ML-r2SCAN+rVV10 gives Sb (01-12)/WSSe monolayer (S side down) a unrelaxed work of separation of 0.3 J/m².

ML-DFT (r2SCAN) predicts that CaAl2O(TlO3)2 (10-11) [R32] has an ionization potential of 6.3 eV.

ML-hybrid DFT (HSE06) predicts that Sr8TcSi2O14 (20-1) [C2] (from the bulk band edges) has an ionization potential of 4.7 eV.

ML-r2SCAN+rVV10 gives C8H9CoTiO6 [P-1] an estimated band gap of 2.0 eV.

ML-r2SCAN+U+rVV10 predicts that MnGa2Br2Cl6 [C2/m] has a hole mass of 10 m_e.

ML-r2SCAN+U gives Ba2LaMoS6 (31-1) [C2/m] (from the bulk band edges) an ionization potential of 5.1 eV.

ML-r2SCAN+rVV10 gives GaNbTeO7 [P1] a formation energy of -2.0 eV per atom.

ML-DFT (r2SCAN) gives NaBa4Sb3O12 [Im-3m] (at 300 K) an isotopically pure lattice thermal conductivity of 3 W/(m K).

ML-r2SCAN with HSE06 band edges gives a missing La atom in La2WO6 [I41/acd] (remark: further charges may be stable) a transition level above valence band (+1/0) of 1.4 eV.

ML-r2SCAN+rVV10 with HSE06 band edges gives Ti2CCl2/InSe monolayer (remark: this method failed a lab check) an electron barrier of 0.7 eV.

ML-DFT (r2SCAN) gives Li2AlInCO2 [R3m] a static dielectric constant of 14.

ML-r2SCAN+rVV10 with HSE06 band edges gives monolayer GeS on 1T-TaS2 (remark: this method failed a lab check) an electron barrier of 1.9 eV.